{"formula": "NdOCl(001) [P4/nmm]/Bi2Al4O9(001) [Pbam] heterointerface", "xc": "ML-r2SCAN+rVV10 with HSE06 band edges", "remark": "4f levels left out", "ΔEv (NdOCl relative to Bi2Al4O9) [eV]": -1.88}
{"formula": "CaAl4O7(100) [C2/c]/KErS2(10-14) [R-3m] heterointerface", "xc": "ML-r2SCAN+rVV10 with HSE06 band edges", "remark": "4f levels left out", "ΔEv (CaAl4O7 relative to KErS2) [eV]": -2.08}